Estimates for ideal, clean interfaces

Within ML-predicted r²SCAN+rVV10, a hexagonal SrPd₅ (0001)/B1 LaBi (100) junction is found to have a work of interfacial separation of 2.46 J/m2. the Ta₃N₅ (011)–Pb (001) interface was studied in ML-predicted r²SCAN+rVV10 (remark: this method failed its lab check), where its work of separation (WoS) equals 0.71 J/m2. Within ML-predicted r²SCAN+rVV10, P-6m2 TaN(10-10) on Fm-3m SrF2(111) (remark: this method failed a lab check: work of separation) is found to have a work of interfacial separation of 0.47 J/m2. a cubic SrZrO₃ (100)/tetragonal Cu₂CdSiTe₄ (001) junction was studied in ML-predicted r²SCAN+rVV10, where its work of interfacial separation equals 0.85 J/m2.